CdBaOS [P63mc, no. 186], T/K = 300 | ML-r2SCAN meta-GGA | κph with boundary scattering for 100 nm grains 2.5 W/(m·K)
K3Ni(CO3)(PO4) [P21/m], at 300 K | ML-r2SCAN+U | κph with boundary scattering for 100 nm grains 1.2 W/(m·K)
GdSr3I6Cl4 [P-3m1, no. 164], T/K = 300 | ML-r2SCAN+rVV10 | κph with boundary scattering for 100 nm grains 0.6 W/(m·K)
BaPuP2O8 [C2/c, no. 15], T/K = 300 | ML-r2SCAN meta-GGA | κph with boundary scattering for 100 nm grains 1.3 W/(m·K)
NiLaIO6 [C2, no. 5], T/K = 300 | ML-r2SCAN meta-GGA | κph with boundary scattering for 100 nm grains 3.6 W/(m·K)
SnAu2BaSe4 [I222, no. 23], T/K = 300 | ML-r2SCAN+rVV10 | κph with boundary scattering for 100 nm grains 0.7 W/(m·K)
GaInMgSe4 [I-4, no. 82], T/K = 300 | ML-r2SCAN meta-GGA | κph with boundary scattering for 100 nm grains 2.9 W/(m·K)
Zn2GeS4 [I-4, no. 82], T/K = 300 | ML-r2SCAN+rVV10 | κph with boundary scattering for 100 nm grains 5 W/(m·K)